# A fitted model's guesses

crystal & space group & method & predicted band-gap energy [eV] \\
\hline
Ca$_3$BaO & Pm$\bar{3}$m, No. 221 & ML-r2SCAN+rVV10 & 0.00 \\
LiAc3Mn2O9 & P-3m1 & ML-r2SCAN+U & 2.53 \\
Y$_2$AuScTe$_5$ & Cmc2$_1$, No. 36 & ML-r2SCAN+rVV10 & 0.17 \\
PdNbO4 & P2/c & ML-r2SCAN & 0.08 \\
Ag$_2$AlCdF$_8$ & Pmmm, No. 47 & ML-r2SCAN & 0.00 \\
Si3Bi4Te10 & P-3m1 & ML-vdW-DF-cx & 0.20 \\
K2MnBAsO6 & P-62m & ML-r2SCAN+U & 2.59 \\
Au$_8$Cu$_7$Pt$_3$ & Cmmm, No. 65 & ML-vdW-DF-cx & 0.00 \\